Machine-learning estimates, not calculations

According to ML-estimated HSE06, substitutional B on the Al site as a nearest neighbour of a single Hf atom replacing Al in alpha-Al2O3 (space group R-3c) (remark: shallow levels aren't counted) has a -2/-3 level, VBM-referenced of 7.55 eV.
At the ML-HSE06 level, a complex of Mo at a Hf site and a Na interstitial in polar orthorhombic HfO2 (remark: shallow levels aren't counted) shows a (-2/-3) level measured from the valence band maximum of 5.23 eV.
At the ML-estimated HSE06 level, a single Li atom replacing Si in the first coordination shell of the Ca-on-Si substitution in α-quartz SiO2 (space group P3221) (remark: shallow levels aren't counted) shows a +1/0 level, VBM-referenced of 1.61 eV.
According to ML-predicted HSE06, a complex of an extra, interstitial N atom and a Na_i interstitial in HfZrO4 (space group Pc) (an ordered alloy) (remark: shallow levels aren't counted) has a thermodynamic +4/+3 level above the valence band of 1.16 eV.
According to estimated HSE06, a nearest-neighbor pair of chlorine on the carbon site and bromine replacing a carbon atom in 4H-SiC (remark: shallow levels aren't counted) has a +1/0 level, VBM-referenced of 2.37 eV.